Estimates from a network trained on simulations for known or invented materials.

Calculations on Fe3Ge/GaN(000-1) with ML-r2SCAN with HSE06 band edges (remark: this method failed a lab check) yield an electron barrier height of 0.99 eV.

With ML-r2SCAN+rVV10, we obtain for RuAl(110) bonded to SrO-terminated SrTiO3(001) (remark: this method failed a lab check) an ideal work of separation of 0.95 J m-2.

Calculations on the cobalt vanadium sulfide CoV3S6 (P6322) with ML-r2SCAN (remark: without LO-TO splitting) yield a maximum zone-center phonon frequency (no LO-TO splitting) of 424 cm^-1.

Calculations on bismuth(III) arsenate (I41md) with ML-PBEsol+U (remark: without LO-TO splitting) yield a maximum zone-center phonon frequency (no LO-TO splitting) of 748 cm^-1.

With ML-PBEsol, we obtain for Nb5V3B2Pt2 (I4122) a shear modulus of 117 GPa.

Calculations on Ag2HgTaTe3Se (Cm) with ML-r2SCANh yield a ΔE_f of -0.27 eV/atom.

With ML-r2SCAN, we obtain for Ag2LuSc5Te10 (C2/m) an isotopically pure average lattice thermal conductivity at 300 K (r2SCAN, BTE) of 1.07 W/(m·K).

Calculations on MoZn2Al (I4/mmm) with ML-r2SCAN yield an unscreened plasma frequency of 4.26 eV.

With ML-r2SCAN, we obtain for ZrBaSiO5 (C2/c) a CBM effective mass of 1.25 m0.

With ML-r2SCAN+rVV10 with HSE06 band edges, we obtain for the ZrTe2–Bi2Te3 monolayer interface (remark: this method failed a lab check) an electron barrier height of -0.07 eV.

With ML-r2SCAN and HSE06, we obtain for the lithium neptunium oxide Li2NpO4 (Pnma) a high-frequency dielectric constant of 3.93.

Calculations on ThIrAu (P-6m2) with ML-r2SCAN+rVV10 yield a ΔE_f of -0.71 eV/atom.

With ML-r2SCAN, we obtain for amorphous Si90Ti5Sc5 oxynitride with 10% N (remark: a learned potential made the glass) an estimated band gap E_g including band-tail states of 2.87 eV.

With an ML model of the study of a defect (r2SCAN, against HSE06's band edges), we obtain for As on O's site in ScTaO4 (I41md) (remark: further charges may be stable) a defect formation energy (DFE) with E_F at the center of the band gap, under defect-favoring growth conditions of 2.70 eV.

Calculations on InxGa1−xAs (x = 0.5625)/AlAs1−xSbx (x = 0.75) on a (001) GaSb substrate with ML-HSE06 + SOC (remark: this method failed a lab check) yield a band offset VBM(In0.5625Ga0.4375As) − VBM(AlAs0.25Sb0.75) of 0.07 eV.

Calculations on Ca2BaTe4As6Se8 (P-1) with ML-r2SCAN+rVV10 yield an estimated E_g of 0.88 eV.